Predictions of a model fitted to DFT for materials that may not exist (not calculations).

CsGaSe2O6 (C2/m) by ML-r2SCAN, without spin-orbit coupling, over all directions -> electron effective mass 1.94 electron masses
PtBa2CsH8 (P3) by ML-r2SCAN meta-GGA -> electron effective mass 1.07 electron masses
ordered ZrBr1.5Cl1.5 (P-62m) by ML-r2SCAN+rVV10 -> electron effective mass 1.64 electron masses
Gd2H4BrNO10 (P21) by ML-r2SCAN+rVV10 -> electron effective mass 13.1 electron masses
AlCuSiTe4 (I-4) by ML-r2SCAN+rVV10 -> electron effective mass 0.49 electron masses
NaSb3O4Br2 (Amm2) by ML-r2SCAN meta-GGA -> electron effective mass 0.50 electron masses
AlNiSm3S7 (P63) by ML-r2SCAN meta-GGA -> electron effective mass 6.3 electron masses
MgRbPO4 (I4/m) by ML-r2SCAN meta-GGA -> electron effective mass 0.49 electron masses
Hf6H12N6O10Zn (P-1) by ML-r2SCAN+rVV10 -> electron effective mass 2.43 electron masses
AgH3C5O3S (R-3m) by ML-r2SCAN meta-GGA -> electron effective mass 3.0 electron masses
Mo2YKO8 (Pbcn) by ML-r2SCAN meta-GGA -> electron effective mass 3.4 electron masses
AuBiRb2 (Cmcm) by ML-r2SCAN+rVV10 -> electron effective mass 0.31 electron masses
LiAuC2 (P-6m2) by ML-r2SCAN meta-GGA -> electron effective mass 0.29 electron masses
ordered MgTe0.5Se0.5 (P3m1) by ML-r2SCAN+rVV10 -> electron effective mass 0.227 electron masses
ZrAg2Fr2Te4 (C222) by ML-r2SCAN+rVV10 -> electron effective mass 0.69 electron masses
Ca2NF (Pnma) by ML-r2SCAN meta-GGA -> electron effective mass 0.45 electron masses
ordered Ga0.125Sc0.875N (Cm) by ML-r2SCAN meta-GGA -> electron effective mass 0.38 electron masses
K2Te2O5 (P21/c) by ML-r2SCAN+rVV10 -> electron effective mass 1.27 electron masses
AlLa2BaO4N (I4/mcm) by ML-r2SCAN+rVV10 -> electron effective mass 1.16 electron masses
Na2CsSb (Fm-3m) by ML-r2SCAN+rVV10 -> electron effective mass 0.184 electron masses
SnCu3Cs2F12 (Cm) by ML-r2SCAN+U -> electron effective mass 8.7 electron masses
Hf4H28C36N4O3 (P-1) by ML-r2SCAN+rVV10 -> electron effective mass 6.7 electron masses
Bi4RuCl2 (I4/m) by ML-r2SCAN+rVV10 -> electron effective mass 0.72 electron masses
Cd3TeS2 (Cmc21) by ML-r2SCAN+rVV10, without spin-orbit coupling, over all directions -> electron effective mass 0.144 electron masses
Ga2Na2As2O7 (Imm2) by ML-r2SCAN meta-GGA -> electron effective mass 0.94 electron masses
HgTiKSbBr9 (P21) by ML-r2SCAN+rVV10 -> electron effective mass 6.8 electron masses
MgLi2GeO4 (C222) by ML-r2SCAN meta-GGA -> electron effective mass 0.49 electron masses
MgFrSb (P4/nmm) by ML-r2SCAN+rVV10 -> electron effective mass 0.243 electron masses
Be2(SrO3)(OH)·H2O (P1) by ML-r2SCAN+rVV10 -> electron effective mass 0.94 electron masses
Na3TaSe4 (P-43m) by ML-r2SCAN+rVV10 -> electron effective mass 2.13 electron masses
SnCeRb2S4 (P2/m) by ML-r2SCAN+rVV10 -> electron effective mass 20.5 electron masses
Al2BaP2 (P21/c) by ML-r2SCAN+rVV10 -> electron effective mass 0.69 electron masses